Estimates for ideal, clean interfaces

estimated r2SCAN+rVV10 gives the cubic NbC(100)/hexagonal PdTe(0001) interface an ideal work of separation (W_sep) of 1.92 J m⁻². estimated r2SCAN+rVV10 gives the antifluorite Rh2P(110)/cubic Ir(110) interface an ideal work of separation (W_sep) of 4.6 J m⁻². estimated r2SCAN+rVV10 gives the triclinic Ca2V2O7(101)/tetragonal SrO2(001) interface an ideal work of separation (W_sep) of 0.58 J m⁻². estimated r2SCAN+rVV10 predicts that the hexagonal AuSn(10-10)/orthorhombic MgB4(001) interface (remark: this method failed a lab check: work of separation) has an ideal work of separation (W_sep) of 1.85 J m⁻². estimated r2SCAN+rVV10 gives the bcc V(100)/hexagonal Mg(0001) interface an ideal work of separation (W_sep) of 2.3 J m⁻². estimated r2SCAN+rVV10 predicts that the hexagonal MoTe2(0001)/monoclinic HfZrO4(001) [ferroelectric hafnia (100)] interface has an ideal work of separation (W_sep) of 0.37 J m⁻². estimated r2SCAN+rVV10 predicts that Pnma Ca3AsN(100) on Pnma NaMgF3(001) has an ideal work of separation (W_sep) of 0.52 J m⁻². estimated r2SCAN+rVV10 gives the anti-rutile-type Ti2N(101)/Ru(0001) interface (remark: this method has passed no lab check, and failed one on pairs that react) a separation work of 4.13 J m⁻². estimated r2SCAN+rVV10 predicts that I4/mcm Cr5B3(112) on P4/mmm NbIr(101) has an ideal work of separation (W_sep) of 5.12 J m⁻². estimated r2SCAN+rVV10 gives the orthorhombic ScGe(010)/fluorite CaF2(110) interface (remark: this method failed a lab check: work of separation) an ideal work of separation (W_sep) of 1.01 J m⁻². estimated r2SCAN+rVV10 gives the cubic HoTl(111)/cubic Li3Sb(111) interface (remark: this method failed a lab check: work of separation) an ideal work of separation (W_sep) of 1.21 J m⁻². estimated r2SCAN+rVV10 gives P21212 Pd7Se4(010) on Fm-3m Al(100) an ideal work of separation (W_sep) of 3.07 J m⁻². estimated r2SCAN+rVV10 predicts that the orthorhombic CrB(111)/tetragonal Mo5Si3(110) interface has an ideal work of separation (W_sep) of 4.69 J m⁻². estimated r2SCAN+rVV10 predicts that the tetragonal AgIn5Se8(001)/cubic InAs(100) interface has an ideal work of separation (W_sep) of 0.63 J m⁻². estimated r2SCAN+rVV10 gives I41/amd GdVO4(110) on P21/c Bi2O3(010) an ideal work of separation (W_sep) of 0.63 J m⁻². estimated r2SCAN+rVV10 gives the L10 MnPt(001)/CsCl-type NdCd(110) interface an ideal work of separation (W_sep) of 2.64 J m⁻². estimated r2SCAN+rVV10 gives the Co2Si-type Ni2Si(101)/Pt(001) interface (remark: this method has passed no lab check, and failed one on pairs that react) a separation work of 4.49 J m⁻². estimated r2SCAN+rVV10 gives Pnma ZrGe(110) on R-3 TiNb3O6(10-11) (remark: this method failed a lab check: work of separation) an ideal work of separation (W_sep) of 1.43 J m⁻². estimated r2SCAN+rVV10 predicts that the tetragonal NbAs(001)/orthorhombic ZrPtGe(100) interface has an ideal work of separation (W_sep) of 4.2 J m⁻². estimated r2SCAN+rVV10 predicts that the tetragonal CoSn2(110)/tetragonal WSi2(001) interface has an ideal work of separation (W_sep) of 2.25 J m⁻². estimated r2SCAN+rVV10 gives the fcc Al(110)/L12 VRh3(110) interface an ideal work of separation (W_sep) of 5.52 J m⁻². estimated r2SCAN+rVV10 predicts that the fcc Ac(111)/hexagonal SrPd5(0001) interface has an ideal work of separation (W_sep) of 3.96 J m⁻². estimated r2SCAN+rVV10 gives the hexagonal Ti5Si3(10-10)/brownmillerite-type Ca2Al2O5(010) interface (remark: this method failed a lab check: work of separation) an ideal work of separation (W_sep) of 2.56 J m⁻². estimated r2SCAN+rVV10 predicts that Im-3m Mo(111) on P63/mmc Ti(0001) has an ideal work of separation (W_sep) of 5.26 J m⁻².